{"compound": "Mg7ZnSiGeSb8", "space_group": "I-4", "method": "ML-r2SCAN meta-GGA", "net magnetic moment μ [μB/atom]": 0.000}